Estimates, from a fitted model

# ML-estimated Youngs modulus [GPa]; ML-estimated formation enthalpy [eV/atom]; ML-estimated Debye temperature [K]; ML-estimated bulk modulus K [gigapascals]; ML-estimated thermal conductivity k [W/m·K]
EuCu2Si1.01Ge0.99: 125 -0.50 290 86 25.8
Ru13Sn8P3: 193 -0.30 300 184 7.0
F-43m TiRuSn0.6Sb0.4: 157 -0.55 310 154 3.59
P0.5As1.5O3: 34.0 -1.6 260 19.7 2.35
K3ZrC6N6: 17.8 -0.37 200 16.2 2.07
Fm-3m Y0.1Zr0.9O1.926: 225 -3.8 550 193 2.87
PrI3O9: 56 -1.1 240 45.8 1.13
V0.97Ni0.03: 103 -0.05 390 164 33.1
Li2Se0.89S0.11: 63 -1.5 400 35.2 5.2
KAlSn: 44.1 -0.26 240 27.6 3.96
HfTa5Sc5B6Ge4: 276 -0.79 450 167 17.8
Tm3In10H9C12: 107 0.10 320 70 6.2
TaSbCr2O8: 287 -2.4 570 195 6.5
Mn2AlNi2: 148 -0.31 390 107 25.0
Ti0.7965Sn0.0885Cr0.112O0.0018: 137 -0.18 350 119 4.66
Cr0.1FeCo1.9Ge: 201 -0.19 420 212 42.2